ML-r2SCAN+rVV10 gives MoTe2 monolayer supported on Al (110) an unrelaxed work of separation W_sep of 0.6 J/m2. ML-r2SCAN with hybrid band edges gives 4H-SiC covered by GexTi1−xO2 (x = 0.6) (remark: a learned potential made the glass; this method failed a lab check) a conduction band offset (Ge0.6Ti0.4O2 relative to 4H-SiC) of 0.4 eV.